Crystal  Theory  Remark  Result
YPd3–CdTe(001) interface  ML-r2SCAN with HSE06 band edges  this method failed a lab check  Schottky barrier height for electrons 0.21 eV
BiAlO3/NaTa0.5Sb0.5O3 on LaGaO3(001)  an ML model of a dielectric-dependent hybrid+SOC  this method failed a lab check  valence band offset ΔEv (positive if lower in NaTa0.5Sb0.5O3) 1.23 eV